Neural-network predictions for materials that may not exist (not calculations).

an ML model of the study of a defect (r²SCAN, against HSE06's band edges) gives the Au interstitial in La3BiO6 (R-3, No. 148) (remark: further charges may be stable) a defect's formation energy in mid-gap, under the growth that favours it of 2.49 eV.